Values estimated by a neural network for materials that may not exist (not simulated directly)

When NaAl(SeO3)2 (P4mm) is calculated with ML-r2SCAN, the incompressibility K is 50 GPa.
We ran ML-r²SCAN+U on orthorhombic Tm₂Mn₂Cu₃BO₉ (Pccm) and found that its incompressibility K is 137 GPa.
We ran ML-r²SCAN+rVV10 on C4H10SrBr4F6N2 (P-1) and found that its incompressibility K is 17 GPa.
We ran ML-r2SCAN on tetragonal Sr₂HfPt₄Si₃ (P4̄m2) and found that its incompressibility K is 125 GPa.
When Tb9Sr2Al (P4/mmm) is calculated with ML-r2SCAN, the incompressibility K is 33 GPa.
We ran ML-r²SCAN+rVV10 on orthorhombic CdZn₄Te₄S (Imm2) and found that its incompressibility K is 54 GPa.
We ran ML-r2SCAN on orthorhombic Zn₆MnRu₅ (Immm) and found that its incompressibility K is 178 GPa.
When monoclinic La₆SbP₃Te₂ (C2/m) is calculated with ML-r²SCAN+rVV10, the incompressibility K is 68 GPa.